Estimates, from a fitted model

# ML-estimated volume per atom [Å³]; ML-estimated formation enthalpy [eV per atom]; ML-estimated Debye temperature [K]; ML-estimated shear modulus [GPa]
NiH₂Cl₂O (No. 62) 14.1 -1.0 300 14.7
Pr₂Fe₃Sb₂C₁₉O₁₉ 17.7 -1.0 300 14.8
Li₃Dy₃Te₂O₁₀ 13.7 -2.6 340 36.9
Cs₂AgBr₂F 33 -1.8 120 7.2
Li₂MgMo₂H₄O₁₀ 11.2 -1.9 390 23.8
FeBi7W2H4N3O2 17.9 -0.27 160 20.3
KLa₃BH₁₃ 12.2 -0.51 360 24.9
Zr₂AgPdCl₁₁ 26 -1.6 170 7.8
KMn2Ta2F4Br2O24 16.3 -1.0 210 8.9
K₂Al₃AgSe₆ (No. 15) 27 -1.2 190 12.0
Zn3Se2Pt 19.0 -0.60 230 28.0
Hf₄TiTl₂O₁₁ 13.8 -3.2 360 64
KPH₄NO₃F 11.1 -1.6 340 12.2
Er0.5Gd0.5PO4 (I41/amd) 12.1 -3.4 480 62
AgVO₂F₂ 12.9 -2.1 250 17.5
RbPdCrF6 15.1 -2.5 270 20.4
Mn3S2C7O7 15.7 -0.9 310 14.9
Cs₂CdH₁₀C₈N₂ 13.8 -0.12 190 5.4
Sr₂CaO₃ 15.9 -3.2 480 64
GaCu₂ 12.9 -0.10 340 48.7
K₂Sc₂HgPbSe₇ 28 -1.2 170 15.7
CdB₂Rh₃ 12.2 -0.40 410 92
YAuGe₂ 19.7 -0.63 250 36.1
Tm2TeO6 12.7 -2.9 420 68
AgBiSF₂ 17.6 -1.3 210 22.5
TlCl3 29 -0.8 120 6.1
Ag₃Al₅O₉ 11.4 -2.5 460 59
CaSc₄ 28 -0.05 300 21.8
La₂MgRhS₆ 21 -1.7 310 34.9
Te₄As₂SeO₂F₁₂ 17.9 -1.7 190 9.8
Na₄MoC₃O₁₁ 12.4 -1.9 360 18.2
Yb₀.₉₄Fe₃.₉₂Ru₀.₀₈Sb₁₂.₀₇ (No. 204) 22 -0.19 290 53